ML-r²SCAN+rVV10 predicts that the (150) face of orthorhombic yttrium cadmium sulfide (Y<sub>4</sub>CdS<sub>2</sub>) in Cmcm has a work function Φ of 3.17 eV.
ML-r2SCAN meta-GGA gives hexagonal La<sub>2</sub>P<sub>2</sub>BrCl in P-6m2 a predicted band gap of 0.11 eV.
ML-evGW0 predicts that orthorhombic In<sub>2</sub>GaAg<sub>6</sub>Bi<sub>3</sub>S<sub>12</sub> in Pmn2<sub>1</sub> has a predicted band gap of 1.87 eV.
ML-r2SCAN meta-GGA gives the (010) face of orthorhombic barium nickel germanide (BaNi<sub>2</sub>Ge<sub>2</sub>) in Pnma a work function Φ of 3.29 eV.
ML-HSE06 with spin–orbit coupling predicts that In0.875Ga0.125P/In0.125Al0.625Ga0.25Sb on InP(001) (remark: this method failed a lab check) has an E<sub>c</sub>(In<sub>0.125</sub>Al<sub>0.625</sub>Ga<sub>0.25</sub>Sb) - E<sub>c</sub>(In<sub>0.875</sub>Ga<sub>0.125</sub>P) of 0.55 eV.
ML-r²SCAN+rVV10 gives triclinic C<sub>10</sub>H<sub>14</sub>N<sub>2</sub>Se<sub>4</sub>S in P-1 an effective mass (holes) of 4.8 m₀.
ML-r2SCAN meta-GGA gives dilute-limit Sn incorporation in cubic Pd (palladium) in Fm-3m an enthalpy of dissolution of the solute from its elemental form of -2.04 eV.
ML-r2SCAN meta-GGA predicts that monoclinic YTaO<sub>4</sub> (yttrium orthotantalate) in P2/c has an average linear thermal expansivity at T = 300 K of 7.3 ppm/°C.